# Properties predicted by machine learning for possibly hypothetical materials (not calculations)

Compound, Symmetry, Case, Method, Remark, Result
BiOCl, P4/nmm, -, ML-r2SCAN+rVV10, -, incompressibility 63 GPa
Tl4Ba2O7, I4/mcm, -, ML-DFT (r2SCAN), -, predicted bandgap energy 0.37 eV
CoNa6S4, P63mc, (11-20) facet, ML-DFT (r2SCAN), -, γ_surf 0.41 J m⁻²
As in Ta at 900 K, -, -, ML-DFT (r2SCAN), -, ΔG_seg (bulk → GB) -1.42 eV
NiFe3Ru4B8O24, P1, "neutral O monovacancy, O-rich", ML-DFT (r2SCAN), -, formation energy E_f 4.08 eV
Hf5Ge3(10-10) (P63/mcm) on a Gd2Ti2O7(110) (Fd-3m) substrate, -, -, ML-r2SCAN+rVV10 with HSE06 band edges, this method failed a lab check; 4f levels left out, electron Schottky barrier 0.50 eV
Os5As4S6, P21/c, "(100) surface, from the bulk band edges", ML-hybrid DFT (HSE06), -, VBM depth below vacuum 5.54 eV
ScGe2(010) (Cmcm) on an YOF(0001) (R-3m) substrate, -, -, ML-r2SCAN+rVV10 with HSE06 band edges, this method failed a lab check, electron Schottky barrier 1.40 eV